Estimates, from a fitted model

Columns: ML-estimated bulk modulus [GPa]; ML-estimated volume per atom [Å³]
Cd0.86Be0.14Te: 43.8 31.7
Rh2WO6: 239 10.73
Al2NbTaO8: 189 11.47
FeErPH5O7 (space group P-1): 67 9.58
Sr0.25Ba0.75CrO4: 58 15.23
Co6In6Cr: 128 15.76
CCa0.98O3Sr0.02: 70 11.86
Mg0.982Tl0.018O2H2: 40.0 8.31
ZnZr2SrO6: 154 12.58
HReO4: 18.9 13.43
CdSi: 65 20.3
Te2H3Se2S: 17.3 20.0
Eu3NO3: 131 15.25
NbCr2SbO8: 186 10.77
Zn2LiBSe3Br2 (space group R32): 23.1 24.8
InO4: 69 12.73
Mg2Ge0.92Si0.08: 54 21.7
BiCoSO: 75 16.67
Nb4InS8: 77 20.1
Na2Zn(ZrO3)2: 105 13.10
PdLu3KCs2F16: 34.4 16.78
AuOs3: 315 14.64
Ni7S2: 159 11.68
Cr17Rb3SiS28: 67 18.58